Calculated results with some random noise added

With approximate HSE06, we obtain for La on Hf's site next to Zr on Hf's site in monoclinic HfO2 [P21/c] a defect-pair binding energy for La_Hf(0) + Zr_Hf(0) → La_Hf–Zr_Hf(0) of 0.01 eV.